Values estimated by a neural network for real and hypothetical materials (not simulated directly).

an ML model of a dielectric-dependent hybrid + spin-orbit coupling gives β-Al0.5In0.25Ga1.25O3/β-Al1.25In0.25Ga0.5O3 on β-AlGaO3(010) (remark: this method failed a lab check) a ΔEc (β-Al1.25In0.25Ga0.5O3 relative to β-Al0.5In0.25Ga1.25O3) of 0.55 eV.

ML-hybrid DFT (HSE06) predicts that SrSn7Te4Se12 in P21, monoclinic has a predicted Eg of 0.93 eV.

ML-r²SCAN+rVV10 gives Ba2Mg4P3O2 in I4/mmm, tetragonal a formation energy from the elements of -1.70 eV atom⁻¹.

ML-r²SCAN+rVV10 with HSE06 band edges gives Mg on In's site in ZnInAsTe in R3m (remark: further charges may be stable) a (0/-) CTL above the VBM of 0.02 eV.

ML-r²SCAN+U predicts that a neutral Zr vacancy in Co3ZrO5 in Pca21, orthorhombic (under zirconium-rich conditions) has a formation energy E_f of 10.49 eV.

ML-r²SCAN with hybrid band edges gives a-Ti0.8Si0.2O2 on top of Si (remark: a learned potential made the glass; this method failed a lab check) a ΔEc (Ti0.8Si0.2O2 relative to Si) of 0.36 eV.

ML-DFT (r2SCAN) predicts that Ba4Nb6O13 in I4/mmm, tetragonal has a formation energy from the elements of -2.85 eV atom⁻¹.

ML-hybrid DFT (HSE06) predicts that glassy Sb–Te (22 at.% Sb and 78 at.% Te) (remark: a learned potential made the glass) has a predicted band gap excluding tail states of 1.06 eV.

ML-r²SCAN+rVV10 gives a film of Pb(111) on ScPO4(100) (remark: this method failed a lab check) an interface separation energy of 0.36 J/m².

ML-hybrid DFT (HSE06) gives a vanadium-on-La antisite in KNaLa2TiVO8 in P4mm, tetragonal (remark: further charges may be stable) a (0/-) CTL above the VBM of 2.24 eV.

ML-DFT (r2SCAN) gives the (101) La2WO6 surface in C2/m, monoclinic a surface energy σ of 0.70 J/m².

ML-DFT (r2SCAN) gives RhNb3O9 in C2/c, monoclinic an electron band mass of 1.10 m₀.

ML-DFT (r2SCAN) predicts that Ca2SeI2 in R-3m, rhombohedral has a predicted Eg of 3.26 eV.

ML-DFT (r2SCAN) gives the (001) surface of La6Ge2C in P21/c a surface energy σ of 0.76 J/m².

ML-r²SCAN+rVV10 gives single-layer SnSe2 supported on Ti3C2Cl2 an unrelaxed work of separation W_sep of 0.23 J/m².

ML-r²SCAN with HSE06 band edges predicts that an Al interstitial in aluminum tantalate in C2/c, monoclinic (at the allowed chemical potentials that minimize its formation energy) (remark: further charges may be stable) has a formation energy ΔEf with the Fermi level at the center of the bandgap of -0.75 eV.

ML-DD-RSH-CAM predicts that an As vacancy in HgGa4As4Se in R3m, rhombohedral (remark: further charges may be stable) has a (+/0) CTL above the VBM of 0.69 eV.

ML-r²SCAN with HSE06's shift gives glassy Ag–As–Se (15 at.% Ag, 47 at.% As and 38 at.% Se) (remark: a learned potential made the glass; this method failed a lab check) a predicted Tauc gap of 0.78 eV.

ML-DFT (r2SCAN) gives a film of TiAl3 on H-terminated diamond(001) an interface energy of 1.87 J/m².

ML-HSE06 + spin-orbit coupling predicts that CdSe0.1875Te0.8125/MgS0.0625Te0.9375 on Zn0.375Cd0.625Te(001) (remark: this method failed a lab check) has a ΔEv (CdSe0.1875Te0.8125 relative to MgS0.0625Te0.9375) of 0.65 eV.

an ML model of a learned potential gives amorphous Y46Si31Al23 oxide a density of 3.89 g cm⁻³.

ML-RPBE gives the (010) FeGaY surface in Pmmm, orthorhombic a RPBE adsorption energy of C of 1.68 eV.

ML-r²SCAN with hybrid band edges predicts that a-Al0.6Hf0.4O1.7 on top of Si (remark: a learned potential made the glass; this method failed a lab check) has a ΔEc (Al0.6Hf0.4O1.7 relative to Si) of 1.60 eV.

ML-DFT (r2SCAN) gives CaNiCuZn in R3m, rhombohedral a formation energy from the elements of -0.18 eV atom⁻¹.